# Approximate values from a learned model for known or invented materials (not first-principles results)

Crystal; Space group; Case; Functional; Remark; Result
tetragonal LuVO4(100)/trigonal Pd3P2S8(0001) junction; -; -; ML-r²SCAN+rVV10 with HSE06 band edges; -; valence-band edge of the film above that of the substrate -1.12 eV
cubic BaPd2; Fd-3m; (Ba_Pd + Pd_Ba) defect complex, charge: 0; ML-r²SCAN; -; antisite pair formation energy (nearby sites) 3.41 eV
La2NiHfO6; P21/c; neutral O vacancy, O-rich; ML-r²SCAN+U; -; ΔEf 6.39 eV
rhombohedral cuprous ferrite; R-3m; O-site Ge (Ge_O), in the growth that favours it most; ML-r²SCAN with HSE06 band edges; further charges may be stable; defect formation energy at mid-gap 5.87 eV
monoclinic lithium perrhenate; P21/c; -; ML-HSE; -; predicted E_gap 5.66 eV
cubic Mg23NaSr6; Fm-3m; -; ML-r²SCAN; -; modulus of elasticity in shear 17.6 GPa
monoclinic Co8Li3Rh4Sc; P21/m; -; ML-r²SCAN; -; plasma frequency ωp 3.65 eV
YZr2Ta2Co6Rh5; Pmm2; (201) surface; ML-r²SCAN; -; workfunction 4.09 eV